Estimates for ideal, clean interfaces

Formula; Method; Remark; Work of separation [J/m²]
Zn(0001) on IrO2(101) (rutile structure); ML-r²SCAN+rVV10; this method has passed no lab check, and failed one on pairs that react; 2.16